Q: What does ML-r2SCAN+rVV10 with HSE06 band edges give for the cubic Rb2Se(111)/rhombohedral RbPrSe2(0001) heterojunction (remark: 4f levels left out)?
A: The valence offset (film less substrate) is 0.32 eV.